Surrogate-model predictions

HfSiO4 in I41/amd, La on Hf's site next to Nb on Si's site by ML-predicted HSE06 -> binding energy (positive if they attract) (Fermi level at the valence band's top) -0.19 eV
rhombohedral lanthanum aluminum oxide in R-3c, rhombohedral, As_O–Be_La complex by ML-HSE06 (remark: shallow levels aren't counted) -> transition level above valence band (+6/+4) 0.71 eV
magnesia in Fm-3m, cubic, Be_i–Li_i complex by ML-predicted HSE06 -> binding energy (positive if they attract) (Be_i(+2) + Li_i(+1) → Be_i–Li_i(+3)) -0.69 eV
bixbyite In2O3 in Ia-3, As on O's site next to C on In's site by ML-HSE06 (remark: shallow levels aren't counted) -> transition level above valence band (+2/0) 1.86 eV